Surrogate-model predictions

estimated HSE06 run on orthorhombic hafnium oxide [Pca2₁, #29], Sc_Hf–Ta_Hf center finished: binding energy (positive if they attract) (between neutral defects) = 4.22 eV